Rough figures, taken from calculations and perturbed at random

Within approximate r²SCAN, P interstitial migration in 3C-carborundum (F-43m) (3+ charge state) (remark: In r2SCAN a form with the displaced host atom further from the guest, or the host further rearranged, lies up to 0.5 eV below the lowest compact form) is found to have a migration barrier (in all three dimensions) of 1.85 eV.
Within approximate r²SCAN, Al interstitial migration in ordered zinc-blende InGaAs2 (P-4m2) (3+ charge state) is found to have a migration barrier (within the (0 0 1) plane) of 0.77 eV.
Within approximate r²SCAN, Zr interstitial migration in rutile titanium(IV) oxide (P42/mnm) (4+ charge state) (remark: In r2SCAN a form with the displaced host atom further from the guest, or the host further rearranged, lies up to 0.5 eV below the lowest compact form) is found to have a migration barrier (along [0 0 1]) of 1.59 eV.
Within approximate r²SCAN, vacancy-assisted diffusion of substitutional Cl on O sites in rutile germanium oxide (P42/mnm) (1+ charge state) is found to have a migration barrier (in all three dimensions) of 4.58 eV.
Within approximate r²SCAN, Sn interstitial migration in zircon-type hafnium(IV) silicate (I41/amd) (neutral charge state) (remark: The lowest form's or the saddle's largest moves, in the smaller cell and then in HSE06, add up to over 0.8 Å, so HSE06's value is less sure) is found to have a migration barrier (along [0 0 1]) of 0.1 eV.
Cu migration by the interstitial mechanism in BAs (F-43m) (zinc-blende, charge +1) was studied in approximate HSE06, where its migration barrier (in all three dimensions) equals 1.17 eV.
W interstitial migration in ordered crystalline indium gallium zinc oxide (P2/m) (6+ charge state) was studied in approximate HSE06 (remark: In r2SCAN a form with the displaced host atom further from the guest, or the host further rearranged, lies up to 2.0 eV below the lowest compact form), where its migration barrier (along [0 1 0]) equals 1.9 eV.
Within approximate HSE06, Al interstitial migration in gallium monoarsenide (GaAs) (1+ charge state) is found to have a migration barrier (in all three dimensions) of 1.88 eV.